The following values are all machine-learning estimates of the named functional's results, rather than calculations or measurements. Some random noise has been added.

At the estimated r²SCAN level, the work of separation for silver(111) on lanthanum scandate (001) (orthorhombic perovskite type) with a sheet density of 4.3e14 phosphorus atoms per cm² between them (remark: not checked against measurements) is 0.8 J m-2.
With estimated r²SCAN, the work of separation (relaxed, with the impurity staying on whichever surface gives the lower energy) for a layer of rhodium(001) on a substrate of lanthanum oxide (0001) (A-type sesquioxide type) with 10.3 atoms/nm² of nitrogen sandwiched between them (remark: not checked against measurements) is 0.33 J m-2.
In the case of alumina(0001) (corundum structure) coated with zinc(0001), with 12.8 atoms/nm² of zirconium at the boundary (remark: this method failed a lab check: a work of adhesion's change between two substrates), the relaxed interfacial work of separation from estimated r2SCAN+rVV10 is 2.9 J m-2.
The estimated r²SCAN relaxed adhesion energy (work per area to split the interface, minimized over which surface keeps the impurity) for the interface between nickel(001) and indium oxide (110) (bixbyite structure) containing fluorine impurities at 1.2e15 cm⁻² (remark: not checked against measurements) is 0.6 J m-2.
